Estimated by a model fitted to DFT

According to ML-estimated HSE06, F on Si's site next to Ga on Si's site in silicon has a Fermi-level-dependent binding energy at the valence band's top of 2.1 eV.
At the surrogate HSE06 level, the nearest-neighbour pair of one Nb atom in place of a host Y atom and the O vacancy in bixbyite Y2O3 (remark: shallow levels aren't counted) shows a thermodynamic +1/0 level above the valence band of 4.25 eV.
According to ML-estimated HSE06, Al substituting for Ga next to a Ga_Zn substitution in crystalline InGaZnO4, with Ga and Zn ordered in rows has a pair binding energy at total charge +1 of 0.02 eV.
According to estimated HSE06, a single As atom replacing Hf next to the V_O defect in HfZrO4 (Pc) (an ordered alloy) (remark: shallow levels aren't counted) has a transition level for -2/-3 relative to the VBM of 4.67 eV.
At the ML-HSE06 level, the C_O-V_O pair [0] in GeO2 (α-quartz) shows a rate-limiting migration barrier of 3.1 eV.
At the ML-estimated HSE06 level, a complex of a Sn atom occupying an Al site and Te replacing a N atom in wurtzite AlN (P63mc) shows a binding energy in the neutral charge state of 2.32 eV.
According to ML-predicted HSE06, the As_Ge substitutional defect and the Cu interstitial side by side in germanium has a binding energy (positive if they attract) (between neutral defects) of 0.1 eV.
According to estimated HSE06, a complex of a single Al atom replacing Si and an empty Si lattice site at nearest-neighbour separation in HfSiO4 (I41/amd) (remark: shallow levels aren't counted) has a +1/0 charge-state transition energy above the VBM of 0.59 eV.